- Rh3Se8 on InAlP2(001): ML-r2SCAN with HSE06 band edges (remark: this method failed a lab check) ΦBn 1.20 eV
- YPt3 deposited on BeTe(001): ML-r2SCAN with HSE06 band edges (remark: this method failed a lab check) ΦBn 1.77 eV
- TaRh3 deposited on SiGe(001): ML-r2SCAN with HSE06 band edges (remark: this method failed a lab check) ΦBn 0.73 eV
- SrGe on β-Ga2O3(100): ML-r2SCAN with HSE06 band edges (remark: this method failed a lab check) ΦBn -0.06 eV
- ScGa2 on Si(110), with segregated Sn: ML-r2SCAN with HSE06 band edges (remark: this method failed a lab check) ΦBn 0.36 eV
- LaRh3 deposited on GaN(0001): ML-r2SCAN with HSE06 band edges (remark: this method failed a lab check) ΦBn 0.93 eV
- Ti3SiC2 on Si(110), with segregated Au: ML-r2SCAN with HSE06 band edges (remark: this method failed a lab check) ΦBn 0.49 eV
- WB deposited on O-terminated diamond(111): ML-r2SCAN with HSE06 band edges (remark: this method failed a lab check) ΦBn 3.59 eV
- Zr2Ga deposited on ZnO(10-10): ML-r2SCAN with HSE06 band edges (remark: this method failed a lab check) ΦBn -0.25 eV
- ErAu2 deposited on 4H-SiC(000-1): ML-r2SCAN with HSE06 band edges (remark: this method failed a lab check; 4f levels left out) ΦBn 2.38 eV
- Ca2In deposited on AlGaAs2(001): ML-r2SCAN with HSE06 band edges (remark: this method failed a lab check) ΦBn 0.54 eV
- YAg on GaAs(110): ML-r2SCAN with HSE06 band edges (remark: this method failed a lab check) ΦBn 0.45 eV